# Values estimated by a neural network for materials that may not exist

ML-r²SCAN predicts that the (100) surface of ZnV2O6 (space group C2/c) has a γ$_{surf}$ of 0.5 J/m^2.